Estimates from a network trained on simulations for materials that may not exist.

Crystal; Space group; Functional; Absorptance averaged over the solar spectrum in the opaque limit [%]
Mg₉BiIr₂Pd₄Pt₂; Amm2; ML-DFT-r2SCAN; 33.4
PdAuGa; P-62m; ML-DFT-r2SCAN; 37.4
La₃In₅; Cmmm; ML-DFT-r2SCAN; 37.7
Sc2PdZnGa2; Pm; ML-DFT-r2SCAN; 44.4
Ta6Nb3NiRuRh; C2/m; ML-DFT-r2SCAN; 34.1
Rh₄PdAl₅; P4/mmm; ML-DFT-r2SCAN; 43.3
Ca₂PdSn₂; P4/mbm; ML-DFT-r2SCAN; 50.1
Hf₄InCu₄Ag₉; P3̄m1; ML-DFT-r2SCAN; 40.0
La₂Y₂ScSe₃; I4/mmm; ML-r2SCAN+rVV10; 45.0
AuIn4Zn; F-43m; ML-DFT-r2SCAN; 18.3
FeWPtSi₂; P4/nmm; ML-DFT-r2SCAN; 46.3
MoPdPt; Imm2; ML-DFT-r2SCAN; 35.2